Estimates from a network trained on simulations for known or invented materials (not first-principles results):

When the interface between largely disordered Zr3Ca and a-HfSiO4 is calculated with ML-DFT-r2SCAN (remark: a learned potential made the glass; this method failed a lab check), the effective work function (EWF) is 3.67 eV.